* rhombohedral Ta3Pd3Si2 [R32, No. 155]: ML-r2SCAN meta-GGA predicted VBM–CBM gap 0.00 eV
* Li8Bi3 [R-3m], neutral Bi vacancy, Bi-rich: ML-r2SCAN meta-GGA formation energy 1.84 eV
* tetragonal Ba2YWO6 [I4/mmm, No. 139]: ML-r²SCAN+U me* 0.83 mₑ
* tetragonal Hf7Pt35Se12 [I4/mmm, No. 139], (001)-oriented surface: ML-r2SCAN meta-GGA electron work function 4.93 eV
* monoclinic Pt3CTe [P2_1, No. 4], (101)-oriented surface: ML-r2SCAN meta-GGA E_surf 0.65 J/m^2
* tetragonal HfPdPt5 [P4/mmm, No. 123]: ML-r2SCAN meta-GGA predicted VBM–CBM gap 0.00 eV
* PdBi2/single-layer BiOBr junction: ML-r²SCAN+rVV10 unrelaxed work of adhesion 0.28 J/m^2
* Li21H16NGeP [P-1]: ML-r²SCAN+rVV10 me* 0.90 mₑ
* tetragonal copper indium diselenide [I-42d, No. 122], H_i center, at the allowed chemical potentials that minimize its formation energy: ML-r²SCAN with HSE06 band edges (remark: further charges may be stable) formation energy for EF in the middle of the band gap 1.47 eV
* monoclinic Zr2Bi3IN2O13 [C2/m, No. 12]: ML-r²SCAN+rVV10 hole mass 3.3 mₑ
* rhombohedral Li2MnVF6 [R3, No. 146]: ML-HSE06 hybrid DFT predicted VBM–CBM gap 3.73 eV
* amorphous In27Se62S11: ML-r²SCAN+rVV10 (remark: a learned potential made the glass) energy of formation -0.35 eV atom⁻¹